These calculated values have been blurred a little, so none is exact

Formula, Symmetry, Case, Theory, Remark, Result
zinc-blende CdTe, -, "diffusion of the Ti_Cd-V_Cd complex, q=0", approximate HSE06, -, 3D migration barrier 1.24 eV
wurtzite GaN, P63mc, complex formed by an As-on-N substitution and a Ga interstitial, approximate HSE06, -, E(+3/+1) - E_VBM 1.67 eV
α-quartz GeO2, -, "migration of the N interstitial, q=-1", approximate r2SCAN, -, 3D migration barrier 1.63 eV
β-Ga2O3, C2/m, Si on Ga's site next to Sn on Ga's site, approximate HSE06, -, complex binding energy for neutral defects (energy cost of separating the pair) -0.46 eV
baddeleyite (ZrO2), -, complex formed by an Al-on-Zr substitution and an Al-on-Zr substitution, approximate HSE06, the host may rearrange around Al_Zr–Al_Zr(+1); a lower state of Al_Zr–Al_Zr(+1) may be missing, E(+1/0) - E_VBM 0.93 eV
BN, F-43m, "Cl migration by the interstitial mechanism, zinc-blende, charge -1", approximate HSE06, "The final single points moved r2SCAN's barrier by +0.13 eV, so it depends on the k-points, or on which electronic state a run finds; At the highest saddle the closed shell isn't the lowest electronic state; If the spin changes on the way, to 2 unpaired electrons, the barrier in r2SCAN in the smaller cell could be as low as 2.69 eV", 3D migration barrier 2.75 eV
low quartz (SiO2), -, complex formed by a Sn-on-Si substitution and the Cu interstitial, approximate HSE06, -, complex binding energy for Sn_Si^× + Cu_i^•• → (Sn_Si-Cu_i)^•• (energy cost of separating the pair) 0.26 eV
diamond cubic Si, Fd-3m, complex formed by a B substitutional and a P substitutional, approximate HSE06, -, complex binding energy for Fermi energy at mid-gap (energy cost of separating the pair) 0.45 eV
HfSiO4, I41/amd, P on Si's site next to P on Si's site, approximate HSE06, some electrons of P_Si–P_Si(-4) may be the host's own; P_Si–P_Si(-4) may not be converged; some electrons of P_Si–P_Si(-6) may be the host's own; P_Si–P_Si(-6) may not be converged; the host may rearrange around P_Si–P_Si(-6), E(−4/−6) - E_VBM 6.14 eV
monoclinic HfO2, -, complex formed by a Si-on-Hf substitution and the N interstitial, approximate HSE06, N_i can rearrange into a lower defect, complex binding energy for Si_Hf^× + N_i^• → (Si_Hf-N_i)^• (energy cost of separating the pair) 1.51 eV
ZB GaAs, -, complex formed by a Cu-on-Ga substitution and a S-on-As substitution, approximate HSE06, -, complex binding energy for Cu_Ga′ + S_As^• → (Cu_Ga-S_As)^× (energy cost of separating the pair) 0.71 eV
zinc-blende ZnSe, -, "diffusion of the Sc_Zn-V_Zn complex, q=-1", approximate HSE06, -, 3D migration barrier 1.59 eV
TiO2, P42/mnm, "Zr migration by the interstitial mechanism, rutile, charge +4", approximate r2SCAN, "In r2SCAN a form with the displaced host atom further from the guest, or the host further rearranged, lies up to 0.5 eV below the lowest compact form", energy barrier for migration along [0 0 1] 1.29 eV
θ-Al2O3, C2/m, complex formed by a F-on-O substitution and a Hf-on-Al substitution, approximate HSE06, -, E(+2/0) - E_VBM 5.3 eV
wurtzite AlN, P63mc, complex formed by a Ca-on-Al substitution and an Al vacancy, approximate HSE06, Ca_Al–v_Al(+2) can rearrange into a lower defect; the host may rearrange around Ca_Al–v_Al(+2); Ca_Al–v_Al(+1) can rearrange into a lower defect; the host may rearrange around Ca_Al–v_Al(+1); Ca_Al–v_Al can rearrange into a lower defect, E(+2/+1) - E_VBM 1.5 eV
zinc-blende InP, -, complex formed by a N-on-P substitution and a Zn-on-In substitution, approximate HSE06, at or just beyond a band edge in HSE06, E(0/−1) - E_VBM -0.45 eV
rock-salt TiC, -, diffusion of the Ta_Ti-V_Ti complex, approximate r2SCAN, "The search reached its limit of time before it had tried every likely hop, so a lower path is likelier than usual; The C atoms round a vacancy of Ti can bond to each other in many ways, of which a search meets only some", 3D migration barrier 7.12 eV
beta-Si3N4, P63/m, complex formed by a Mg-on-Si substitution and a P-on-Si substitution, approximate HSE06, -, E(0/−1) - E_VBM 1 eV
4H-SiC, -, complex formed by an Al-on-Si substitution and an Al-on-Si substitution, approximate HSE06, -, complex binding energy for Al_Si^× + Al_Si^× → (Al_Si-Al_Si)^× (energy cost of separating the pair) 0.11 eV
zinc-blende SiGe, -, "complex formed by an As-on-Si substitution and an As-on-Si substitution, modeled as an ordered alloy", approximate HSE06, As_Si–As_Si(+2) can rearrange into a lower defect; As_Si–As_Si can rearrange into a lower defect, complex binding energy for As_Si^• + As_Si^• → (As_Si-As_Si)^•• (energy cost of separating the pair) -0.56 eV
cubic BAs, -, B vacancy, approximate HSE06, -, E(−1/−2) - E_VBM 0.66 eV
wurtzite ZnO, -, complex formed by a F-on-O substitution and an In-on-Zn substitution, approximate HSE06, -, E(+2/0) - E_VBM 2.79 eV
InGaZnO4, P2/m, "Sn on In's site next to a vacancy of Ga, an ordered alloy", approximate HSE06, Sn_In–v_Ga(+3) can rearrange into a lower defect; the host may rearrange around Sn_In–v_Ga(+3); Sn_In–v_Ga(+2) can rearrange into a lower defect; the host may rearrange around Sn_In–v_Ga(+2), E(+3/+2) - E_VBM 1.1 eV
GaSb-I, -, complex formed by a Zn-on-Ga substitution and a Sb vacancy, approximate HSE06, v_Sb can rearrange into a lower defect, complex binding energy for neutral defects (energy cost of separating the pair) 0.88 eV